Output of a DFT surrogate for materials that may not exist (not first-principles results).

In0.3125Ga0.6875As/AlAs on GaAs0.3125P0.6875(001) / ML-HSE06+SOC / estimated second layer's gap 1.70 eV
Ga0.6875In0.3125As/In0.1875Ga0.8125As0.6875Sb0.3125 interface (substrate: GaSb(001)) / ML-HSE06+SOC / estimated second layer's gap 0.250 eV
Hg0.625Zn0.0625Mg0.3125S/Ge0.125Si0.875 interface (substrate: CdS(001)) / ML-HSE06+SOC / estimated second layer's gap 0.499 eV
Al0.9375In0.0625P/Ga0.6875Al0.3125P interface (substrate: AlP(001)) / ML-HSE06+SOC / estimated second layer's gap 2.22 eV